Estimated by a model fitted to DFT

We ran ML-estimated HSE06 on the Hf_O-Zr_Hf pair in o-HfO2 (space group Pca21) (remark: shallow levels aren't counted) and found that its transition level above valence band (+4/+2) is 3.28 eV.